Predictions of a model fitted to DFT for known or invented materials (not first-principles results).

We ran ML-DFT (r2SCAN) on a (10-10)-oriented surface of Pt3Sn2Bi [P6/mmm, No. 191] and found that its workfunction is 4.32 eV. When Zn2Pd3 [C2/m] is calculated with ML-DFT (r2SCAN), the elastic shear modulus is 50 GPa.